Output of a DFT surrogate for possibly hypothetical materials (not first-principles results).

crystal; space group; system; method; remark; result
MnY₂BaSe₅; Pnma, orthorhombic; -; ML-r²SCAN; -; me* 0.68 m0
Pd₅RhHf₂; Pbam, orthorhombic; -; ML-r²SCAN; -; modulus of elasticity in shear 90 GPa
Ni₃CdO₄; Pm3̄m, cubic; -; ML-r²SCAN; -; modulus of elasticity in shear 81 GPa
OsNa₂Cl₆; P2₁/c, monoclinic; -; ML-r2SCAN+rVV10; -; estimated VBM–CBM gap 0.45 eV
La2Ga10Ag3Pt; P1; -; ML-revTPSS; -; formation energy from the elements -0.39 eV per atom
Ni; Fm-3m; dilute Ge solute; ML-r²SCAN; -; solution energy relative to the elemental solute -0.78 eV
strontium trisulfide; Aea2, orthorhombic; substitutional chlorine on the sulfur site (Cl(S)); ML-DD-RSH-CAM; further charges may be stable; (+/0) charge transition level above the VBM 0.33 eV
metallic silver; -; titanium dissolved at low concentration; ML-r²SCAN; -; solution energy relative to the elemental solute 0.60 eV